Surrogate-model predictions

I4/mcm TiSb2(110) on Fm-3m LaS(100) by ML-estimated r2SCAN+rVV10 -> work of separation 1.42 J/m²
LaSb(100) covered by Zr2Ni(211) by ML-estimated r2SCAN+rVV10 -> work of separation 1.92 J/m²
Fm-3m Cu(100) on Amm2 KNbO3(100) by ML-estimated r2SCAN+rVV10 (remark: this method failed a lab check: work of separation) -> work of separation 0.43 J/m²
Ir(111) covered by TiN(100) by ML-estimated r2SCAN+rVV10 -> work of separation 2.87 J/m²